Machine-learning estimates, not calculations

| Formula | Method | Remark | Result |
|---|---|---|---|
| Fd-3m Fe3O4(100) on P42/nmc HfO2(001) | ML-predicted r2SCAN+rVV10 | this method failed a lab check: work of separation | interface separation energy 1.2 J m-2 |
| P6_3/mmc PtSn(10-11) on a Pnma HfSi(001) substrate | ML-predicted r2SCAN+rVV10 | - | interface separation energy 3.1 J m-2 |
| C2/m NbSb2(001) on a Pm-3m YZn(100) substrate | ML-predicted r2SCAN+rVV10 | - | interface separation energy 2.6 J m-2 |
| In(101) bonded to lithiophosphate-structured Li3PO4(010) | ML-predicted r2SCAN+rVV10 | this method failed a lab check: a work of adhesion's change between two substrates | work of interfacial separation per unit area 0.4 J m-2 |
| P4/mmm TiAl(001) on a F-43m ZnTe(100) substrate | ML-predicted r2SCAN+rVV10 | this method failed a lab check: work of separation | interface separation energy 2.3 J m-2 |
| Pnma LaYO3(001) on a Fm-3m SnF3(110) substrate | ML-predicted r2SCAN+rVV10 | - | interface separation energy 1.3 J m-2 |
| Pnma NiSi(011) on a P6/mmm LaZn5(10-10) substrate | ML-predicted r2SCAN+rVV10 | - | interface separation energy 2.7 J m-2 |
| Pm-3m TbHg(110) on a Fm-3m Co(110) substrate | ML-predicted r2SCAN+rVV10 | - | interface separation energy 3.1 J m-2 |